YIn2H16C30N7 [R-3m]
functional: ML-r²SCAN+rVV10
average electron effective mass: 0.96 m0

Si<sub>0.63</sub>Ca<sub>0.37</sub>O<sub>1.126</sub>N<sub>0.336</sub> glass
functional: ML-r²SCAN with HSE06's shift
remark: a learned potential made the glass; this method failed a lab check
estimated Tauc gap energy E<sub>T</sub>: 5.50 eV